# Learned estimates of DFT results for real and hypothetical materials

When Nb₃Ag₉Br₁₆Cl₈ in R-3m, rhombohedral is calculated with ML-r2SCAN+rVV10, the splitting between the lowest and second-lowest conduction bands is 0.02 eV.
We ran ML-r2SCAN+U on CuMgTiO4 in Imma and found that its max. atomic moment is 0.69 μ_B.
We ran ML-hybrid DFT (HSE06) on Ag₃PSe₃ in R32, rhombohedral and found that its estimated minimum direct band gap is 1.99 eV.
When Pd₂Rh₃ intermetallic in Cm, monoclinic is calculated with ML-DFT (r2SCAN), the ρ × λ (best axis) is 5.13 ×10⁻¹⁶ Ω m².